A fitted model's guesses for possibly hypothetical materials (not calculations).

| crystal | symmetry | theory | B0 [GPa] |
|---|---|---|---|
| ScBe3Al2Ag3S9 | P6322 | ML-r²SCAN+rVV10 | 83 |
| MgMn4GaC2 | #187 | ML-DFT (r2SCAN) | 127 |
| Na2FeC4O4 | #70 | ML-DFT (r2SCAN) | 28 |
| YCd2 | #191 | ML-DFT (PBEsol) | 64 |
| Ta2MnC | P63/mmc | ML-DFT (r2SCAN) | 195 |
| Mn10Cu2Rh3 | #63 | ML-r²SCAN+rVV10 | 126 |
| C10H8N14O10 | #2 | ML-r²SCAN+rVV10 | 19 |
| LiCd3Ge2Te6 | #166 | ML-DFT (r2SCAN) | 45 |
| HfMg4C3 | R-3m | ML-DFT (r2SCAN) | 109 |
| LaAg3Sn2 | P6/mmm | ML-r²SCAN+rVV10 | 78 |
| Li5Al2In3Se10 | C2 | ML-r²SCAN+rVV10 | 35 |
| GaNb3O9 | #12 | ML-DFT (r2SCAN) | 158 |